Estimates, from a fitted model

For each compound: ML-estimated bulk modulus [GPa]; ML-estimated Vickers hardness [GPa]; ML-estimated coefficient of thermal conductivity [W/(m K)]; ML-estimated formation enthalpy [eV/at.]; ML-estimated linear coefficient of thermal expansion [10⁻⁶/K]
SiMo$_{2}$C, 250 8.5 28 -0.26 7.1
DyIO$_{4}$, 86 3.75 1.6 -1.9 15
Sr$_{5}$YSn$_{2}$As$_{6}$P, 48.4 3.32 0.9 -1.1 14
trigonal Li$_{2}$Cu (P-3m1), 28.0 0.61 90 -0.01 33
LiYH4, 51 3.81 4.5 -0.58 19
BaSm$_{2}$Fe$_{2}$O$_{7}$, 149 7.3 3.5 -2.9 10
NdAs12Ru4, 133 7.9 3.2 -0.49 9
FeB$_{2}$O$_{4}$, 184 12.6 8 -2.4 5.5
Ge$_{3}$As$_{4}$, 46.7 4.64 5.1 -0.07 10
FeSiCl$_{6}$, 15.9 1.38 1.2 -1.3 23
Ru$_{2}$As, 219 6.9 5.9 -0.17 10
EuPd$_{2.8}$Cu$_{0.2}$B$_{0.32}$, 126 3.61 17 -0.64 14
NH$_{4}$As$_{4}$Sr$_{6}$F, 40.0 3.04 1.6 -1.2 18
Gd$_{2}$NiO$_{4}$, 149 6.9 3.0 -3.0 12
EuNi$_{0.97}$Zn$_{0.03}$O$_{3}$, 185 9.4 4.4 -2.3 11
DyCdO$_{3}$, 140 6.1 4.2 -2.6 9
CsRb$_{3}$(RhSe$_{3}$)$_{2}$, 23.3 1.36 0.9 -0.9 25
Ho$_{5}$Rh$_{2}$Pb$_{4}$, 78 3.27 8 -0.77 12
SmNiSe$_{3}$, 79 2.89 1.3 -1.2 14
Hf$_{2}$AlSi$_{4}$, 135 8.1 22 -0.53 10
PtY$_{4}$Cu, 65 3.07 1.8 -0.58 13
CdPbO$_{3}$, 136 3.77 4.5 -1.1 8
MnSiSn, 89 4.96 11 -0.10 16
CsAsO$_{3}$, 21.6 1.78 1.7 -1.8 27